Estimated by a model fitted to DFT

formula, symmetry, case, method, remark, result
β-silicon carbide, -, pair made of Be incorporated on the Si sublattice and Ga incorporated on the Si sublattice, estimated HSE, shallow levels aren't counted, (-2/-3) triple acceptor level above the valence band 1.89 eV
wurtzite GaN, P63mc, Mn on Ga's site next to S on N's site, ML-estimated HSE, shallow levels aren't counted, (+1/0) donor level above the valence band 1.22 eV
HfSiO4, I41/amd, B on Si's site next to Lu on Hf's site, ML-predicted HSE, shallow levels aren't counted, (-1/-2) double acceptor level above the valence band 1.73 eV
bixbyite indium oxide, -, pair made of Hf incorporated on the In sublattice and Si incorporated on the O sublattice, surrogate HSE, shallow levels aren't counted, (+3/+1) transition level above the valence band 1.75 eV
aluminum nitride, -, pair made of C incorporated on the N sublattice and Ni incorporated on the Al sublattice, ML-predicted HSE, shallow levels aren't counted, acceptor ionization energy (0/-1) 1.89 eV